Surrogate-model predictions

β-Ga$_2$O$_3$, defect pair of a substitutional Nb impurity at the Ga site and vanadium at an interstitial site | estimated HSE06 (remark: shallow levels aren't counted) | transition level below conduction band (+3/+2) 1.54 eV
4H-SiC in P6$_3$mc, (Mg$_\text{C}$–Sc$_\text{Si}$) defect complex | ML-HSE06 | binding energy (positive if they attract) (Mg_C(+2) + Sc_Si(-1) → Mg_C–Sc_Si(+1)) 1.88 eV
theta-Al$_2$O$_3$, (Mg$_\text{Al}$–S$_\text{O}$) defect complex | ML-HSE06 (remark: shallow levels aren't counted) | transition level above valence band (0/-1) 2.11 eV
monoclinic HfO$_2$ in P2$_1$/c, (F$_\text{O}$–Cu$_\text{i}$) defect complex | ML-predicted HSE06 (remark: shallow levels aren't counted) | transition level above valence band (+3/+2) 2.07 eV